tetragonal MgGa2Sn2 (#127) was studied in ML-r²SCAN, where its sunlight absorbed by an opaque piece equals 15.7 %.
SrZnPd4Sn2 (P-6m2) was studied in ML-r²SCAN, where its sunlight absorbed by an opaque piece equals 33.5 %.
Within ML-r²SCAN, Sc2Mg5Ge (Amm2) is found to have a sunlight absorbed by an opaque piece of 37.4 %.
tetragonal Ca2La3Zr2Ti2Hg3 (#123) was studied in ML-r²SCAN, where its sunlight absorbed by an opaque piece equals 39.0 %.
Within ML-r²SCAN, monoclinic Sc3Pd3Al8 (#12) is found to have a sunlight absorbed by an opaque piece of 40.5 %.
hexagonal Hf5Ag3 (#193) was studied in ML-r²SCAN, where its sunlight absorbed by an opaque piece equals 40.7 %.
Within ML-r²SCAN, hexagonal Ti2Ru2Rh3 (#176) is found to have a sunlight absorbed by an opaque piece of 33.9 %.
tetragonal Ca2YBeNbAl5Ag3 (#115) was studied in ML-r²SCAN, where its sunlight absorbed by an opaque piece equals 40.4 %.
Within ML-r²SCAN, tetragonal AuCu2Zn (#99) is found to have a sunlight absorbed by an opaque piece of 18.3 %.
LaScAl6FeCuPd (P4mm) was studied in ML-r²SCAN, where its sunlight absorbed by an opaque piece equals 42.1 %.
Within ML-r²SCAN, DyCoC (P42/mmc) is found to have a sunlight absorbed by an opaque piece of 51.1 %.
Sc4Ni3Ir (P4/mmm) was studied in ML-r²SCAN, where its sunlight absorbed by an opaque piece equals 40.9 %.
Within ML-r²SCAN, tetragonal YMgAl4Tl2 (#123) is found to have a sunlight absorbed by an opaque piece of 26.9 %.
Within ML-r²SCAN, PdCrZn4 (F-43m) is found to have a sunlight absorbed by an opaque piece of 44.0 %.
tetragonal Y5Ir2Sb (#140) was studied in ML-r²SCAN, where its sunlight absorbed by an opaque piece equals 47.6 %.
triclinic Mg2In3Al2 (#2) was studied in ML-r²SCAN, where its sunlight absorbed by an opaque piece equals 14.9 %.